Approximate values from a learned model for materials that may not exist

Task: estimate the ML-r2SCAN with HSE06 band edges result for the AlGaN2(000-1)–Cu2As interface (remark: this method failed a lab check).
Answer: barrier height ΦBn 2.82 eV